Ba2LaAsO6 (331) in Fm-3m (from the bulk band edges) was studied in ML-r²SCAN, where its VBM depth below vacuum equals 4.86 eV.

Within ML-HSE06, the (010) facet of Yb2O3 (ytterbium oxide) in C2/m (from the bulk band edges) is found to have a VBM depth below vacuum of 6.12 eV.

The (131) surface of Ba11V2O13 in C2/m (from the bulk band edges) was studied in ML-r²SCAN+U, where its VBM depth below vacuum equals 1.90 eV.

Within ML-r²SCAN, Ca2BaZrS5 (010) in Cmc21 (from the bulk band edges) is found to have a VBM depth below vacuum of 6.19 eV.

Within ML-HSE06, Ba8ZnCd3Sb4As4 (001) in P-1 (from the bulk band edges) is found to have a VBM depth below vacuum of 3.04 eV.

Within ML-HSE06, CsLi3MnMo3O8 (110) in P-1 (from the bulk band edges) is found to have a VBM depth below vacuum of 3.21 eV.

Within ML-r²SCAN+U, YCO3 (01-12) in R-3c (from the bulk band edges) is found to have a VBM depth below vacuum of 6.76 eV.

Within ML-HSE06, RhSb7Te16F48 (100) in P1 (from the bulk band edges) is found to have a VBM depth below vacuum of 6.89 eV.

Within ML-r²SCAN, Cu2RhO2F (11-1) in C2/m (from the bulk band edges) is found to have a VBM depth below vacuum of 5.32 eV.

The (001) surface of Ag3SbSe2S2 in C2 (from the bulk band edges) was studied in ML-r²SCAN+rVV10, where its VBM depth below vacuum equals 5.55 eV.

Ag3PtF7 (22-3) in Cm (from the bulk band edges) was studied in ML-r²SCAN+U, where its VBM depth below vacuum equals 7.14 eV.

wurtzite-derived Zn3MoN4 (010) (from the bulk band edges) was studied in ML-HSE06, where its VBM depth below vacuum equals 6.14 eV.

BaSr2S3 (0001) in P6322 (from the bulk band edges) was studied in ML-r²SCAN, where its VBM depth below vacuum equals 3.72 eV.

Mg2Ta2O7 (021) in C2/m (from the bulk band edges) was studied in ML-r²SCAN, where its VBM depth below vacuum equals 8.57 eV.

The (110) surface of Fr6Te3PtI20 in P42/mbc (from the bulk band edges) was studied in ML-r²SCAN+rVV10, where its VBM depth below vacuum equals 5.57 eV.

The (0001) surface of TiSi3SnSe6S3 in R3m (from the bulk band edges) was studied in ML-HSE06, where its VBM depth below vacuum equals 5.79 eV.

Ba2CdB6O12 (01-15) in R-3 (from the bulk band edges) was studied in ML-r²SCAN, where its VBM depth below vacuum equals 6.72 eV.

Zn4B2O7 (100) in C2 (from the bulk band edges) was studied in ML-HSE06, where its VBM depth below vacuum equals 7.71 eV.

Ba2TiSF6 (010) in Cc (from the bulk band edges) was studied in ML-r²SCAN, where its VBM depth below vacuum equals 6.51 eV.

Within ML-HSE06, the (111) surface of Li12GePb3C6Se5Cl5 in P-1 (from the bulk band edges) is found to have a VBM depth below vacuum of 4.97 eV.

Within ML-r²SCAN, RbBiPb2O5 (111) in C2/c (from the bulk band edges) is found to have a VBM depth below vacuum of 4.81 eV.

YBi6BS12 (111) in Fmm2 (from the bulk band edges) was studied in ML-r²SCAN+rVV10, where its VBM depth below vacuum equals 5.67 eV.

Within ML-HSE06, the (001) facet of NbF4 (niobium tetrafluoride) in C2/m (from the bulk band edges) is found to have a VBM depth below vacuum of 7.26 eV.

YCrPaO6 (0001) in P312 (from the bulk band edges) was studied in ML-r²SCAN, where its VBM depth below vacuum equals 6.01 eV.

Ca4TiSn3O12 (10-14) in R3c (from the bulk band edges) was studied in ML-HSE06, where its VBM depth below vacuum equals 7.16 eV.

Within ML-r²SCAN+U, Sr2FeO3Cl (101) in P4/nmm (from the bulk band edges) is found to have a VBM depth below vacuum of 4.96 eV.

Within ML-HSE06, Sn2OIF (110) in Ccc2 (from the bulk band edges) is found to have a VBM depth below vacuum of 5.54 eV.

The (11-20) facet of YF3 (yttrium fluoride) in R-3c (from the bulk band edges) was studied in ML-HSE06, where its VBM depth below vacuum equals 11.51 eV.

Within ML-r²SCAN+rVV10, the (20-1) facet of NiPS3 (nickel phosphorus trisulfide) in C2/m (from the bulk band edges) is found to have a VBM depth below vacuum of 6.12 eV.

SrNb6O16 (010) in Amm2 (from the bulk band edges) was studied in ML-r²SCAN, where its VBM depth below vacuum equals 6.22 eV.

Zn3WN4 (110) in Pmn21 (from the bulk band edges) was studied in ML-HSE06, where its VBM depth below vacuum equals 6.13 eV.

Within ML-r²SCAN, the (010) facet of Na3PO4 (trisodium phosphate) in Pnma (from the bulk band edges) is found to have a VBM depth below vacuum of 4.87 eV.